Estimates, from a fitted model

Columns: ML-estimated elastic constant C12 [GPa]; ML-estimated total thermal conductivity [W/(m K)]; ML-estimated Debye temperature Θ_D [K]; ML-estimated mean atomic volume [Å³]
Mo$_{3}$Mg$_{7}$ [Im$\bar{3}$m] | 53, 8.9, 358, 19.12
dibromine oxide | 8.7, 1.73, 137, 25.0
K$_{3}$Mn$_{2}$Br$_{9}$O$_{31}$ | 13.9, 1.40, 237, 15.71
Ta$_{0.95}$W$_{0.05}$ | 160, 41.7, 265, 17.96
Fe$_{0.9}$Ni$_{0.1}$ | 128, 54, 421, 11.92
GdMn$_{6.6}$Al$_{5.4}$ | 32.3, 13.4, 470, 15.07
CeBiP$_{5}$ | 33.4, 2.07, 264, 22.3
SnAl$_{0.5}$In$_{2.5}$ | 39.8, 41.8, 141, 25.5
Cs$_{3}$Sm$_{2}$Cd$_{3}$F$_{15}$ | 31.1, 1.02, 239, 17.72
TlSrF$_{3}$ | 27.7, 1.08, 215, 19.28
Ni$_{0.97}$B$_{0.03}$ [Fm$\bar{3}$m] | 156, 109, 467, 10.72
NiSn7 | 43.8, 23.5, 199, 24.6
Ca$_{5}$Sb$_{3}$O$_{12}$F | 72, 2.10, 453, 13.25
Rb$_{4}$SnBr$_{6}$Cl$_{2}$ | 7.7, 0.415, 125, 35.8
RbVSe$_{3}$ | 12.8, 0.68, 146, 28.1
Fe$_{0.282}$Cr$_{0.658}$O | 124, 5.1, 513, 10.40
MnGa$_{3}$F$_{13}$ | 19.4, 3.54, 422, 12.04
Rb2Hg6S7 | 29.4, 0.58, 156, 26.5
Ti$_{1.15}$Ni$_{0.85}$ | 95, 9.7, 416, 14.20
Xe$_{0.85}$Be$_{0.15}$ [Fm$\bar{3}$m] | 3.95, 1.80, 82.1, 49.1
KLiMoO4 | 24.7, 1.95, 288, 16.47
Cs3EuCl5 | 7.1, 0.78, 143, 39.0